Predictions of a model fitted to DFT for real and hypothetical materials (not first-principles results)

| compound | space group | method | result |
|---|---|---|---|
| LaIn3Sn6 | P4/nmm | ML-r2SCAN | interband ε2 (3 eV) 12.0 |
| Y2Zn2O5 | Pna21 | ML-r2SCAN | hole Frohlich coupling 4.6 |